Machine-learning estimates, not calculations

formula & functional & W_sep [J m⁻²] \\
\hline
tetragonal PtS(101)/trigonal SrMg2N2(10-11) stack & ML-predicted r²SCAN+rVV10 & 1.28 \\